{"formula": "La2SiO5", "sg": "Pnma", "case": "temperature: 300", "xc": "ML-r²SCAN", "average LTC at room temperature excluding isotope scattering, from r2SCAN Boltzmann transport calculations [W/(m·K)]": 2.47}
{"formula": "Pr2O2S", "sg": "P-3m1", "case": "temperature: 300", "xc": "ML-r2SCAN+rVV10", "average LTC at room temperature excluding isotope scattering, from r2SCAN Boltzmann transport calculations [W/(m·K)]": 15.9}
{"formula": "actinium vanadium oxide (AcVO4)", "sg": "I4_1/amd", "case": "at 300 kelvin", "xc": "ML-r²SCAN", "isotope-pure lattice thermal conductivity (LTC) [W/(m·K)]": 7.2}
{"formula": "silver bismuth zirconium sulfide (Ag3Bi3ZrS8)", "sg": "P1", "case": "at 300 kelvin", "xc": "ML-r²SCAN", "isotope-pure lattice thermal conductivity (LTC) [W/(m·K)]": 0.59}